Formula  Space group  Method  Spin-splitting strength α in the conduction band [eV Å]
C11H8Cl2N2OS  P-1  ML-r2SCAN with spin–orbit coupling  0.0000
Na2IrCl5  C2/c  ML-r2SCAN with spin–orbit coupling  0.0000
thallium orthosilicate (Tl4SiO4)  C2/c  ML-r2SCAN with spin–orbit coupling  0.0000
Ga9H12N4O3  P-1  ML-r2SCAN with spin–orbit coupling  0.0000
Ag2InSbS4  I-4  ML-r2SCAN with spin–orbit coupling  0.1776
C18H18N2O8  P-1  ML-r2SCAN with spin–orbit coupling  0.0000
Rb2CuCl3  Ccc2  ML-r2SCAN with spin–orbit coupling  0.0624
Na2ThMgTe4  P2/m  ML-r2SCAN with spin–orbit coupling  0.0000